crystal  symmetry  case  functional  remark  result
Si₀.₈₄₃₇₅Ag₀.₁₂₅Sn₀.₀₃₁₂₅/AlAsSb (Sb fraction 0.0625) heterojunction, (001) orientation, at the in-plane lattice constant of Ge  -  -  ML-HSE06 with spin–orbit coupling  this method failed a lab check  valence-band offset (Si₀.₈₄₃₇₅Ag₀.₁₂₅Sn₀.₀₃₁₂₅ minus AlAs₀.₉₃₇₅Sb₀.₀₆₂₅) 0.44 eV
CdSTe (Te fraction 0.375)/Zn₀.₅₆₂₅Cd₀.₁₈₇₅Mg₀.₂₅S₀.₄₃₇₅Se₀.₁₂₅Te₀.₄₃₇₅ heterojunction, (001) orientation, at the in-plane lattice constant of ZnTe  -  -  ML-HSE06 with spin–orbit coupling  this method failed a lab check  valence-band offset (CdS₀.₆₂₅Te₀.₃₇₅ minus Zn₀.₅₆₂₅Cd₀.₁₈₇₅Mg₀.₂₅S₀.₄₃₇₅Se₀.₁₂₅Te₀.₄₃₇₅) 0.05 eV
Al₂InP₃  #9  scandium atom occupying an indium lattice site (ScIn), optimal growth conditions for forming the defect  ML-r2SCAN with HSE06 band edges  further charges may be stable  defect formation enthalpy with the Fermi energy at midgap 1.48 eV
BaCoF₆Na  #216  -  ML-r2SCAN+U  -  bulk modulus 55 GPa
(Sc,Te)O_x-inserted amorphous SiO₂/HfO₂ (inserted cations: 50% Sc, 50% Te)  -  -  ML-r2SCAN  a learned potential made the glass; this method failed a lab check; the HfO2 is largely crystalline  threshold voltage shift -0.478 V
Cu₂Rb₂SnTe₄  #15  -  ML-r2SCAN  -  ε_s 12.3
CaLa5Mg4  P4/mmm  (111) surface  ML-r2SCAN  -  work function Φ 3.03 eV
glassy Sn₂₉.₉Al₄.₁O₆₆  -  -  ML-r2SCAN  a learned potential made the glass  static dielectric constant 14.2
cubic ScAl₃(111)/ilmenite-type CaSnO₃(10-14) interface  -  -  ML-r2SCAN+rVV10 with HSE06 band edges  this method failed a lab check  n-type barrier height 0.52 eV
trigonal BaMg₂Bi₂(10-11) covered by rhombohedral GaF₃(01-12)  -  -  ML-r2SCAN+rVV10 with HSE06 band edges  -  valence-band offset (GaF₃ minus BaMg₂Bi₂) -7.00 eV
Al₂GeSb₂(10-11) slab  #194  -  ML-r2SCAN+rVV10  -  work function Φ 4.62 eV
O₁₁Ta₄Tl₂  #20  -  ML-r2SCAN  -  formation enthalpy -2.74 eV/atom
Ba₃O₉Sc₄  #166  gallium atom occupying a scandium lattice site (GaSc)  ML-HSE06  further charges may be stable  acceptor ionization energy (−/0) 4.46 eV
glassy GeTeS (atomic ratio Ge:Te:S = 22:59:19)  -  -  ML-r2SCAN with HSE06's shift  a learned potential made the glass; this method failed a lab check  estimated Tauc band gap 0.74 eV
O₁₀TaV₃  #85  -  ML-r2SCAN+rVV10  -  estimated bandgap 1.59 eV
glassy Nb₂₄.₉P₃.₇O₇₁.₄  -  -  ML-r2SCAN+rVV10  a learned potential made the glass  Young's modulus E 61 GPa
Ca₂O₄Sn  #149  -  ML-r2SCAN  -  formation enthalpy -2.66 eV/atom
cubic BaSnO₃(100) covered by orthorhombic InSbS₃(001)  -  -  ML-r2SCAN+rVV10 with HSE06 band edges  -  valence-band offset (InSbS₃ minus BaSnO₃) 0.79 eV
Cd₇H₂₀RhTi₂  #123  -  ML-r2SCAN  -  shear elastic modulus 21.6 GPa
Ge₄Ir₃PtSr₂(001) slab  #62  -  ML-r2SCAN  -  work function Φ 3.38 eV
Mg2SnGeP4  I-4  V on Sn's site  ML-HSE06  further charges may be stable  donor level (0/+) above E_v 0.02 eV
L21 AlCo₂Hf  -  -  ML-r2SCAN  -  plasma frequency 4.11 eV
monolayer ZrS2 on Au(110)  -  -  ML-r2SCAN+rVV10 with HSE06 band edges  this method failed a lab check  n-type barrier height 0.33 eV
amorphous As51In39Si10 oxide  -  -  ML-r2SCAN+rVV10  a learned potential made the glass  Young's modulus E 70 GPa
amorphous C73P27  -  -  ML-r2SCAN  a learned potential made the glass  energy of formation 0.28 eV/atom
amorphous Ti3Se97  -  -  ML-r2SCAN  a learned potential made the glass  static dielectric constant 8.5
CuPd(110) on a ZnTiO₃(10−14) substrate  -  -  ML-r2SCAN+rVV10 with HSE06 band edges  -  n-type barrier height 1.66 eV
Ca₂O₇V₂  #12  oxygen vacancy (Vac_O)  ML-HSE06  further charges may be stable  acceptor ionization energy (−/0) 4.38 eV
SrPtO3  C2/c  -  ML-r2SCAN  without LO-TO splitting  top zone-centre optical mode 673 cm^-1
Al0.3125Ga0.6875As0.25Sb0.75/Al0.75Ga0.25As0.3125Sb0.6875 on GaSb(110)  -  -  ML-HSE06 with spin–orbit coupling  this method failed a lab check  valence-band offset (Al₀.₃₁₂₅Ga₀.₆₈₇₅As₀.₂₅Sb₀.₇₅ minus Al₀.₇₅Ga₀.₂₅As₀.₃₁₂₅Sb₀.₆₈₇₅) 0.23 eV
Ag₃Pd₄Sr  #139  -  ML-r2SCAN  -  shear elastic modulus 35.0 GPa
KPdP  P21/c  -  ML-PBEsol with spin–orbit coupling  -  electrical resistivity at 300 K 76 μΩ cm